Machine-learning estimates, not calculations

compound; method; remark; work of separation [J/m²]
Pnma Ca2SiO4(010) with a Cmcm YSi(001) overlayer; ML-r2SCAN+rVV10; this method failed a lab check: work of separation; 1.4
P-3m1 TiTe2(0001) with an I4/mcm Ta2Si(211) overlayer; ML-r2SCAN+rVV10; -; 1.3
R-3m Pt2Te3(0001) with a Fm-3m ZrB12(111) overlayer; ML-r2SCAN+rVV10; -; 1
I4_1/a CaWO4(001) with a Fd-3m Y2Ti2O7(100) overlayer; ML-r2SCAN+rVV10; -; 1.3
P-6m2 InSe(0001) with a R-3m Ca2Pt3O8(0001) overlayer; ML-r2SCAN+rVV10; -; 0.4
P6/mmm HfB2(10-11) on Fm-3m Mg2Si(111); ML-r2SCAN+rVV10; this method failed a lab check: work of separation; 1.6
R-3 MnTiO3(0001) with a Fm-3m Rh(111) overlayer; ML-r2SCAN+rVV10; this method failed a lab check: work of separation; 1.4
I-43m Li3NbO4(110) on F-43m CdS(110); ML-r2SCAN+rVV10; -; 0.6
Pnma Nb2C(100) with a P4/mmm CoPt(001) overlayer; ML-r2SCAN+rVV10; -; 3.8
Imma NiFe2O4(100) [spinel (110)] with a P4/mbm V3B2(110) overlayer; ML-r2SCAN+rVV10; this method failed a lab check: work of separation; 3.8
I4/mmm NbGa3(001) on I4/mmm Ba2SnO4(001); ML-r2SCAN+rVV10; this method failed a lab check: work of separation; 0.8
Pmn2_1 Cu3PSe4(010) with a Pbam Y4C5(010) overlayer; ML-r2SCAN+rVV10; this method failed a lab check: work of separation; 3.2
Pbam Bi2Al4O9(010) on Cmc21 Sr2Nb2O7(010); ML-r2SCAN+rVV10; -; 0.6
P-3m1 CaMg2N2(10-11) with an I23 Bi12SiO20(110) overlayer; ML-r2SCAN+rVV10; -; 1.2
Pnma SrSnO3(001) with a Fm-3m Fe3Si(100) overlayer; ML-r2SCAN+rVV10; this method failed a lab check: work of separation; 2.8
Imma Ca3GeO(110) with a Fm-3m Yb(111) overlayer; ML-r2SCAN+rVV10; this method failed a lab check: work of separation; 1.3